Rough figures, taken from calculations and perturbed at random

approximate HSE06 gives Zrᵢ diffusion in zinc blende gallium(III) arsenide (q = +1, unpaired electrons: 3) (remark: If the spin changes on the way, to 1 unpaired electrons, the barrier in r2SCAN could be as low as 1.26 eV) a migration barrier for 3D diffusion of 2.63 eV.
approximate r2SCAN gives Pt migration by the interstitial mechanism in SnO2 (space group P42/mnm) (rutile, charge +2) an E_m along [0 0 1] of 0.72 eV.